Learned estimates of DFT results for known or invented materials.

[ML-r2SCAN+rVV10] Ti2Ni2AlSb(110) slab (space group I-42d), from the bulk band edges: conduction band minimum below the vacuum level = 3.97 eV
[ML-HSE06] BaPb2(AsO4)2(01-12) slab (space group R-3), from the bulk band edges: conduction band minimum below the vacuum level = 1.98 eV
[ML-HSE06] La3Ge6MoW2O21 (space group P21), (100) surface, from the bulk band edges: conduction band minimum below the vacuum level = 3.07 eV
[ML-r2SCAN+rVV10] C28H26Cr2N4O10(110) slab (space group P-1), from the bulk band edges: conduction band minimum below the vacuum level = 3.83 eV
[ML-r2SCAN+U] CoSn(ScO3)2 (space group R-3), (31-42) surface, from the bulk band edges: conduction band minimum below the vacuum level = 2.75 eV
[ML-r²SCAN] Ca2MgMoO6(111) slab (space group Fm-3m), from the bulk band edges: conduction band minimum below the vacuum level = 2.35 eV
[ML-HSE06] Ag2InSbS4 (space group Pmn21), (010) surface, from the bulk band edges: conduction band minimum below the vacuum level = 4.20 eV
[ML-r²SCAN] Ca3Bi4Cr2O19(02-21) slab (space group R-3), from the bulk band edges: conduction band minimum below the vacuum level = 5.59 eV
[ML-HSE06] BiInO4 (space group P2/c), (010) surface, from the bulk band edges: conduction band minimum below the vacuum level = 7.12 eV
[ML-r²SCAN] Ru2Te2O5(TeO3)2(001) slab (space group P2_1/c), from the bulk band edges: conduction band minimum below the vacuum level = 4.39 eV
[ML-r²SCAN] Li2MgNi3O8(0001) slab (space group R-3m), from the bulk band edges: conduction band minimum below the vacuum level = 4.38 eV
[ML-r²SCAN] zinc hexafluorostannate(10-11) slab (space group P-31c), from the bulk band edges: conduction band minimum below the vacuum level = 6.14 eV
[ML-r2SCAN+rVV10] gallium nitride(10-10) slab (space group P6_3mc), from the bulk band edges: conduction band minimum below the vacuum level = 3.61 eV
[ML-HSE06] Rb2PtI6 (space group Fm-3m), (111) surface, from the bulk band edges: conduction band minimum below the vacuum level = 5.04 eV
[ML-HSE06] CaGa2Se2 (space group P63/mmc), (10-11) surface, from the bulk band edges: conduction band minimum below the vacuum level = 2.69 eV
[ML-r2SCAN+U] Bi3CoO6(110) slab (space group Cmc2_1), from the bulk band edges: conduction band minimum below the vacuum level = 3.71 eV